Surrogate-model predictions for materials that may not exist (not calculations).

BeHgS2 (P1, #1) | ML-r²SCAN | formation energy: -0.67 eV/atom
Rh3Re17Fe15Ga3Hf3 (F-43m, #216) | ML-r²SCAN | formation energy: -0.08 eV/atom
Fe2GeRh9 (Cmcm) | ML-revTPSS | formation energy: -0.11 eV/atom
RuGa2CsO6 (Cmcm, #63) | ML-r2SCAN+rVV10 | formation energy: -1.74 eV/atom